Crystal, Space group, Method, Hole density of states mass [m_e]
orthorhombic Ba2CeCdSe5, "Cmc2_1, no. 36", ML-r²SCAN+rVV10, 2.11
cubic ZnAs4S8, "F-43m, no. 216", ML-DFT (r2SCAN), 4.7